According to ML-r2SCAN meta-GGA, the (0001) surface plane of Ce3Zr3Be2Si4Ge6 (No. 164) has a workfunction of 4.53 eV.

According to ML-r2SCAN+U, Cs23Ca3GdNi4F48 (No. 8) has an effective mass of electrons of 17.7 m_0.